# A fitted model's guesses (not simulated directly)

When Ir1 Nb4 Pt3 Zr8 (space group P4/mmm, #123) is calculated with ML-r²SCAN, the G is 51 GPa.